Predictions of a model fitted to DFT for materials that may not exist (not simulated directly)

1. amorphous SiO2/HfO2 with an oxide layer of 50% Rb and 50% Ti: ML-r²SCAN (remark: a learned potential made the glass; this method failed a lab check; the HfO2 is largely crystalline) Vt shift -1.13 V
2. O₃TiZn (R3c, No. 161), at a temperature of 300 K: ML-r²SCAN κ_lat without phonon-isotope scattering 5 W/(m K)
3. amorphous TeAlSrON (28.5 at.% Te, 6.7 at.% Al, 4.3 at.% Sr, 38.7 at.% O and 21.8 at.% N): ML-r²SCAN (remark: a learned potential made the glass) energy of formation (E_form) -1.3 eV per atom
4. NdPS (Pnma, No. 62), point defect V_Nd, at the chemical potential limit most favorable to the defect: ML-r2SCAN with HSE06 band edges (remark: further charges may be stable) defect formation energy E^f for a mid-gap Fermi level 2.9 eV
5. BiIn₃P₄ (311) surface (P4̄3m, No. 215), from the bulk band edges: ML-HSE ionisation energy 5.0 eV
6. CuS₂ScSrTe (P1̄, No. 2): ML-r²SCAN mean linear CTE at room temperature 15 ppm/K
7. O₂₀SbV₇ (P4/n, No. 85): ML-r²SCAN optical permittivity ε_opt 6.2
8. Al₄Bi₂CoIr₈ (P6/mmm, No. 191): ML-r²SCAN E_form -0.4 eV per atom
9. Ce (001) in contact with Mo₂C (101) (ζ-Fe2N type): ML-r2SCAN+rVV10 (remark: this method failed a lab check) interface separation energy 3.8 J/m2
10. Mg₀.₃₇₅Cd₀.₆₂₅Te/GaSb heterojunction, strained to In₀.₈₇₅Al₀.₁₂₅Sb (001): ML-HSE06 + SOC (remark: this method failed a lab check) conduction band offset (GaSb relative to Cd₀.₆₂₅Mg₀.₃₇₅Te) -0.7 eV
11. CuAl3TeS4 (P1): ML-r²SCAN (remark: without LO-TO splitting) ω_max(Γ) 459 cm^-1
12. In0.1875Al0.8125As/Al0.5625Ga0.4375As on GaP(110): ML-HSE06 + SOC (remark: this method failed a lab check) valence band offset (In₀.₁₈₇₅Al₀.₈₁₂₅As relative to Al₀.₅₆₂₅Ga₀.₄₃₇₅As) 0.0 eV
13. La6NiSnPt7 (Immm): ML-r2SCAN+rVV10 shear modulus 26 GPa
14. GaNbO₆Sr₂ (Fm3̄m, No. 225), point defect V_O: ML-r2SCAN with HSE06 band edges (remark: further charges may be stable) (0/-) CTL above the VBM 4.1 eV
15. SbTi on SiO₂: ML-r²SCAN (remark: a learned potential made the glass; this method failed a lab check) EWF 4.3 eV
16. amorphous Ge–As–Se (30 at.% Ge, 24 at.% As and 46 at.% Se): ML-r²SCAN (remark: a learned potential made the glass) DC dielectric constant 13
17. K2HfMo3O12 (Cmce), (001) surface: ML-r2SCAN+rVV10 surface energy γ 0.4 J/m2
18. Al₇W (111) surface (Fm3̄m, No. 225): an ML model of the study of adsorption in HSE06+D4 (starting from r2SCAN's structures) HSE06+D4 adsorption energy of hydrogen -0.5 eV
19. P4/nmm SnO(001) on I-42d CuInS2(103): ML-r2SCAN+rVV10 with HSE06 band edges valence band offset (SnO relative to CuInS₂) 0.5 eV
20. CuAu (101) in contact with ZrO₂ (111) (baddeleyite structure): ML-r2SCAN+rVV10 with HSE06 band edges ΦBn 1.6 eV
21. orthorhombic LaRh (010) deposited on tetragonal TaO₂ (100), fit 2: ML-r2SCAN+rVV10 (remark: this method failed a lab check) work of separation per unit area 1.5 J/m2
22. 4H-SiC (0001)–AuAl₂ interface: ML-r2SCAN with HSE06 band edges (remark: this method failed a lab check) ΦBn 1.6 eV
23. amorphous Ta0.8Ge0.2O1.6 on GaN: ML-r2SCAN with hybrid band edges (remark: a learned potential made the glass; this method failed a lab check) conduction band offset (CBO, Ta₀.₈Ge₀.₂O₁.₆ minus GaN) 1.2 eV
24. Ba3ZnPdO6 (R3): ML-r²SCAN (remark: without LO-TO splitting) ω_max(Γ) 577 cm^-1
25. Ir (111) in contact with Ti-terminated Ti₃AlC₂ (0001) (312 MAX type): ML-r2SCAN+rVV10 (remark: this method failed a lab check) interface separation energy 6.3 J/m2
26. CdCsLiS₂ (I4̄m2, No. 119): ML-r²SCAN E_form -1.3 eV per atom
27. LaAl3N4 (Cm), (010) surface, from the bulk band edges: ML-HSE ionisation energy 4.0 eV
28. MnAl7 (Fm-3m): ML-r²SCAN predicted E_gap 0.0 eV
29. InO₄Ta (P2₁/c, No. 14), point defect V_O: ML-HSE (remark: further charges may be stable) (+/0) CTL above the VBM 3.3 eV
30. Tl (0001) in contact with Si-terminated CoSi (111) (FeSi type): ML-r2SCAN+rVV10 (remark: this method failed a lab check) interface separation energy 1.6 J/m2
31. ZrTi4MoO13 (P1): ML-r2SCAN+rVV10 incompressibility 171 GPa
32. Cl₁₂Hg₂LaNpPb₂ (Amm2, No. 38): ML-r²SCAN optical permittivity ε_opt 3.9